Estimates for ideal, clean interfaces

compound  functional  W_sep [J/m^2]
Im-3m W(110) on P63/mmc Ho(0001)  ML-predicted r2SCAN+rVV10  3.64